formula & theory & interface dipole (ID) [eV] \\
\hline
Pm-3m CoGa(110) on C2/c BiVO4(010) & ML-r2SCAN+rVV10 & -0.12 \\
Ge (100) on an Ag$_{2}$ZnSiS$_{4}$ (010) substrate & ML-r2SCAN+rVV10 & -0.33 \\
P42/mnm SnO2(110) on P-4m2 InGaSb2(001) [zincblende (100)] & ML-r2SCAN+rVV10 & 1.51 \\
V$_{2}$MoO$_{8}$ (010) on a Ba$_{2}$SnO$_{4}$ (001) substrate & ML-r2SCAN+rVV10 & 2.88 \\